Neural-network predictions for materials that may not exist (not simulated directly):

RhSn<sub>2</sub> (P6<sub>2</sub>22, No. 180); ML-DFT (r2SCAN); α<sub>V</sub>/3 at 300 K: 12.5 ppm/K
AlAs/In<sub>0.9375</sub>Ga<sub>0.0625</sub>As<sub>0.75</sub>P<sub>0.25</sub> interface, coherently strained to (001)-oriented In<sub>0.6875</sub>Al<sub>0.3125</sub>P; ML-HSE06 + SOC (remark: this method failed a lab check); VBO (AlAs − In<sub>0.9375</sub>Ga<sub>0.0625</sub>As<sub>0.75</sub>P<sub>0.25</sub>): -0.60 eV